Machine-learning estimates for materials that may not exist (not calculations).

[ML-r2SCAN+rVV10] monoclinic TaVS4 (C2/m): bulk/shear modulus ratio = 1.5
[ML-r2SCAN] CaSc8Zn32Ru7 (Pmn21): bulk/shear modulus ratio = 2.1
[ML-r2SCAN] Sr2RhZn2 (C2/m): bulk/shear modulus ratio = 2.2
[ML-r2SCAN] tetragonal CaRu2Au2P (P4/mmm): bulk/shear modulus ratio = 3.0
[ML-r2SCAN] BaLa2TiN4 (Cmcm): bulk/shear modulus ratio = 2.3
[ML-r2SCAN] tetragonal VW2Cr3 (P4/mmm): bulk/shear modulus ratio = 2.0
[ML-r2SCAN] orthorhombic Nb2MoSi6 (C222): bulk/shear modulus ratio = 1.24
[ML-r2SCAN] monoclinic YTaO4 (P2/c): bulk/shear modulus ratio = 2.2